Estimates, from a fitted model

For each compound: ML-estimated bandgap [eV]; ML-estimated polycrystalline bulk modulus [GPa]; ML-estimated dielectric constant
Ag1 Ba1 Pr1 Se3: 2.08 46.2 15
Ba2 O8 S2 Si1: 6.63 57 9
CsGe5N0.08B0.92O12: 4.86 83 7.9
NaSb2: 0.70 23.4 23
Tl0.75Cs0.25Cr5Se8: 0.66 56 16
Cd(AuS2)2: 1.45 50 13
Br0.6Cl1.4Ni: 2.97 22.6 5.2
monoclinic Al1 O8 V1 W2 (P2_1/c, no. 14): 1.02 191 19